IrScAg$_{2}$ (P4/mmm) by ML-r2SCAN → interband contribution to ε$_{2}$ at 1 eV 29.6
Sr2NiRh3 (R-3m) by ML-r2SCAN → interband contribution to ε$_{2}$ at 1 eV 50.1
ZrGaW2 (P4/mmm) by ML-r2SCAN → interband contribution to ε$_{2}$ at 1 eV 35.2
Hf$_{6}$NiSe$_{2}$ (P$\bar{6}$2m) by ML-r2SCAN → interband contribution to ε$_{2}$ at 1 eV 36.9
Fe$_{2}$RuPt (P4/mmm) by ML-r2SCAN → interband contribution to ε$_{2}$ at 1 eV 52.3
Mg2Ni3As (P63/mmc) by ML-r2SCAN → interband contribution to ε$_{2}$ at 1 eV 35.9
Ga$_{4}$Cu$_{2}$Ag (R$\bar{3}$m) by ML-r2SCAN → interband contribution to ε$_{2}$ at 1 eV 41.9
Ti$_{3}$AlN (C2/m) by ML-r2SCAN → interband contribution to ε$_{2}$ at 1 eV 34.0